orthorhombic Ga3Te2S (P21212, no. 18)
functional: ML-hybrid DFT (HSE06)
high-frequency dielectric constant: 7.85

LiBa2YMg2S6 (C2/m)
functional: ML-DFT (r2SCAN)
electronic contribution to the dielectric constant from r2SCAN: 4.87

orthorhombic InAuYS3 (Cmcm, no. 63)
functional: ML-hybrid DFT (HSE06)
high-frequency dielectric constant: 7.96

monoclinic Mo2HoSbO9 (C2/c, no. 15)
functional: ML-DFT-PBEsol
high-frequency dielectric constant: 4.00

orthorhombic Sn2Zn5Cl2O5F2 (Pnnm, no. 58)
functional: ML-DFT (r2SCAN)
electronic contribution to the dielectric constant from r2SCAN: 3.63

BaZr(PO4)2 (C2/m)
functional: ML-DFT (r2SCAN)
high-frequency dielectric constant: 2.88

hexagonal ZnMg3Si18C19 (P63/mmc, no. 194)
functional: ML-DFT (r2SCAN)
electronic contribution to the dielectric constant from r2SCAN: 7.17

La3Hf2O4N3 (Imm2)
functional: ML-hybrid DFT (HSE06)
high-frequency dielectric constant: 5.55

hexagonal Lu6Na2Rb2Si2O15 (P63/mmc, no. 194)
functional: ML-DFT (r2SCAN)
electronic contribution to the dielectric constant from r2SCAN: 3.21

orthorhombic MgLiSbO4 (Imma, no. 74)
functional: ML-DFT (r2SCAN)
high-frequency dielectric constant: 3.20

Sr2MgAsP (Cmc21)
functional: ML-r2SCAN and r2SCAN+rVV10
high-frequency dielectric constant: 7.12

monoclinic CaY2S4 (Pm, no. 6)
functional: ML-DFT (r2SCAN)
electronic contribution to the dielectric constant from r2SCAN: 5.70

tetragonal NiVAl3La3S11 (P42nm, no. 102)
functional: ML-r2SCAN and r2SCAN+rVV10
high-frequency dielectric constant: 6.30

Ca5Ge2N6 (P2/c)
functional: ML-hybrid DFT (HSE06)
high-frequency dielectric constant: 4.82

ZnIn3TeAs2P (Cm)
functional: ML-HSE06, on the structure from r2SCAN+rVV10
electronic contribution to the relative permittivity at the HSE06 level: 10.1

cubic K2GaReC6N6 (Fm-3m, no. 225)
functional: ML-DFT (r2SCAN)
electronic contribution to the dielectric constant from r2SCAN: 3.24

orthorhombic HgBeP2O5 (Cmc21, no. 36)
functional: ML-r2SCAN and r2SCAN+rVV10
high-frequency dielectric constant: 3.48

tetragonal AlMg2CuTe4 (I-42m, no. 121)
functional: ML-r2SCAN and r2SCAN+rVV10
high-frequency dielectric constant: 6.51

trigonal manganese(II) pyrovanadate (Mn2V2O7) (P-31c, no. 163)
functional: ML-hybrid DFT (HSE06)
high-frequency dielectric constant: 5.01

monoclinic PdCuBi2O6 (P21/c, no. 14)
functional: ML-r2SCAN+U and HSE06
high-frequency dielectric constant: 8.3

trigonal MoMgSiO6 (P312, no. 149)
functional: ML-DFT (r2SCAN)
electronic contribution to the dielectric constant from r2SCAN: 4.76

M-type holmium orthotantalate
functional: ML-DFT (r2SCAN)
high-frequency dielectric constant: 4.33

monoclinic U3SrNaCs3O12 (P21, no. 4)
functional: ML-hybrid DFT (HSE06)
high-frequency dielectric constant: 3.48

monoclinic W2Sr3O9 (C2, no. 5)
functional: ML-r2SCANh
high-frequency dielectric constant: 3.91

Pb(OH)Br (Pnma)
functional: ML-DFT (r2SCAN)
high-frequency dielectric constant: 4.61

triclinic Mo7Ti8Gd7O41 (P-1, no. 2)
functional: ML-r2SCAN+U and HSE06
high-frequency dielectric constant: 5.75

monoclinic C8H14O4 (P21/c, no. 14)
functional: ML-hybrid DFT (HSE06)
high-frequency dielectric constant: 2.35

Zr3Pt7O20 (Cmmm)
functional: ML-DFT (r2SCAN)
electronic contribution to the dielectric constant from r2SCAN: 8.0

Cs2Sn(NH2)6 (P-3)
functional: ML-hybrid DFT (HSE06)
high-frequency dielectric constant: 2.81

monoclinic ditantalum pentoxide (Ta2O5) (C2/c, no. 15)
functional: ML-hybrid DFT (HSE06)
high-frequency dielectric constant: 4.69

MnZnFe2PdAuO8 (P-1)
functional: ML-hybrid DFT (HSE06)
high-frequency dielectric constant: 6.34

Na3In2CrO6 (C2/m)
functional: ML-hybrid DFT (HSE06)
high-frequency dielectric constant: 3.52